Estimates, from a fitted model

Ni3 O10 Sm4 displays an ML-estimated electrical resistivity of 390 μΩ·cm.
C1 Cd1 W2 displays an ML-estimated electrical resistivity of 22 μΩ·cm.